Machine-learning estimates, not calculations

{"compound": "Ibam Ba2ZnSb2(110) on R-3m LiCoO2(0001)", "method": "ML-estimated r²SCAN+rVV10", "work of separation [J/m²]": 1.04}
{"compound": "P-3m1 PdTe2(0001) on R3m MoS2(0001)", "method": "ML-estimated r²SCAN+rVV10", "remark": "this method failed a lab check: work of separation", "work of separation [J/m²]": 0.31}